* Mg4AuSn3 [P4/mmm]: ML-r²SCAN reflectance (633 nm) 84 %
* Ni3TiAl8 [R3m]: ML-r²SCAN reflectance (633 nm) 56 %
* Y2Pt3Zn4 [C2/m]: ML-r²SCAN reflectance (633 nm) 61 %
* Cu2AgSc3 [P4/mmm]: ML-r²SCAN reflectance (633 nm) 47 %
* Ti3IrCN [C2221]: ML-r²SCAN reflectance (633 nm) 53 %
* Au4Sr3Si4 [Immm]: ML-r²SCAN reflectance (633 nm) 54 %
* Sc3Cu4Ga2 [C2/m]: ML-r²SCAN reflectance (633 nm) 60 %
* Ca2PdAu4Sn3 [P-4m2]: ML-r²SCAN reflectance (633 nm) 59 %